Values estimated by a neural network for possibly hypothetical materials:

[ML-DFT-r2SCAN] BaFe₃Pb₂I₁₂(010) surface (space group #5): ionisation energy = 5.87 eV